## SrCu₂GeS₄ [C2, monoclinic], Zn_Cu
an ML model of the study of a defect (r2SCAN+rVV10, against HSE06's band edges, with one trapped carrier's self-interaction removed) results
remark: further charges may be stable
defect's formation energy in mid-gap, under the growth that favours it: 1.07 eV

## CaZn₂O₃ [R3̄m, rhombohedral], V_Zn, at the defect's most favorable μ limit
ML-r2SCAN with HSE06 band edges results
remark: further charges may be stable
formation energy with Fermi level in mid gap: 1.54 eV

## KBi₂AuS₄ [Cmc2₁, orthorhombic], V_Au, at the defect's most favorable μ limit
ML-r2SCAN with HSE06 band edges results
remark: further charges may be stable
formation energy with Fermi level in mid gap: 0.39 eV

## GaAs [F4̄3m, cubic], Er_Ga, at the defect's most favorable μ limit
ML-r2SCAN+rVV10 with HSE06 band edges results
remark: further charges may be stable
formation energy with Fermi level in mid gap: 2.29 eV

## BPO₄ [I4̄, tetragonal], Hᵢ, at the defect's most favorable μ limit
ML-r2SCAN with HSE06 band edges results
remark: further charges may be stable
formation energy with Fermi level in mid gap: 2.46 eV

## CuGaTe₂ [I4̄2d, tetragonal], F_Te, at the defect's most favorable μ limit
ML-r2SCAN+rVV10 with HSE06 band edges results
remark: further charges may be stable
formation energy with Fermi level in mid gap: 2.16 eV

## Mg₆Ti₂VInPt₂N₁₂ [P1̄, triclinic], Mg_V, at the defect's most favorable μ limit
ML-r2SCAN+rVV10 with HSE06 band edges results
remark: further charges may be stable
formation energy with Fermi level in mid gap: 1.69 eV

## Gd₃GaS₆ [Cmc2₁, orthorhombic], Si_S, at the defect's most favorable μ limit
ML-r2SCAN with HSE06 band edges results
remark: further charges may be stable
formation energy with Fermi level in mid gap: 3.49 eV

## LaTa₂AlO₈ [I4₁/amd, tetragonal], V_O, at the defect's most favorable μ limit
ML-r2SCAN with HSE06 band edges results
remark: further charges may be stable
formation energy with Fermi level in mid gap: -0.85 eV

## Ba₆SrZr(BO₃)₆ [R3̄, rhombohedral], Mn_Zr, at the defect's most favorable μ limit
ML-r2SCAN with HSE06 band edges results
remark: further charges may be stable
formation energy with Fermi level in mid gap: -0.62 eV

## BaSiO3 [C2/c], Li on Ba's site, in the growth that favours it most
ML-r2SCAN with HSE06 band edges results
remark: further charges may be stable
formation energy with Fermi level in mid gap: 0.93 eV

## Tl₃P₁₁ [Cm, monoclinic], Si_P, at the defect's most favorable μ limit
ML-r2SCAN with HSE06 band edges results
remark: further charges may be stable
formation energy with Fermi level in mid gap: 0.58 eV

## double perovskite La₂NiOsO₆, Laᵢ, at the defect's most favorable μ limit
ML-r2SCAN with HSE06 band edges results
remark: further charges may be stable
formation energy with Fermi level in mid gap: 6.29 eV

## AuAsS [Pca2₁, orthorhombic], F_S, at the defect's most favorable μ limit
ML-r2SCAN+rVV10 with HSE06 band edges results
remark: further charges may be stable
formation energy with Fermi level in mid gap: 1.62 eV

## HfV₂Se₇ [Pa3̄, cubic], vanadium-on-Hf antisite defect, at the defect's most favorable μ limit
ML-r2SCAN with HSE06 band edges results
remark: further charges may be stable
formation energy with Fermi level in mid gap: 0.49 eV

## SrZn(CO₃)₂ [R3̄, rhombohedral], Oᵢ, at the defect's most favorable μ limit
ML-r2SCAN with HSE06 band edges results
remark: further charges may be stable
formation energy with Fermi level in mid gap: 1.97 eV